Estimates for ideal, clean interfaces

crystal, method, remark, result
YbIn(111) [Pm-3m]/TiIr3(100) [Pm-3m], ML-r²SCAN+rVV10, -, work of separation per unit area 3.54 J m⁻²
Ni(001)/Ta3N5(110) stack, ML-r²SCAN+rVV10, this method failed its lab check, interface separation energy 2.48 J m⁻²
TaP(001) [I4_1md]/BiO2(11-1) [C2/c], ML-r²SCAN+rVV10, this method failed a lab check: work of separation, work of separation per unit area 5.09 J m⁻²
Lu(10-11) [P6_3/mmc]/Ba2PCl(01-12) [R-3m], ML-r²SCAN+rVV10, this method failed a lab check: work of separation, work of separation per unit area 0.83 J m⁻²
Hf5Ge3(10-10) [P6_3/mcm]/Mg(10-10) [P6_3/mmc], ML-r²SCAN+rVV10, -, work of separation per unit area 2.44 J m⁻²
P63/mmc Ti2AlN(0001) on Fm-3m ZrO2(111), ML-r²SCAN+rVV10, this method failed a lab check: work of separation, work of separation per unit area 2.46 J m⁻²
FeP2(001) [Pnnm]/BiGaO3(001) [Pcca], ML-r²SCAN+rVV10, -, work of separation per unit area 1.45 J m⁻²
Sr2NI(10-11) [R-3m]/Al2O3(11-23) [R-3c], ML-r²SCAN+rVV10, -, work of separation per unit area 1.01 J m⁻²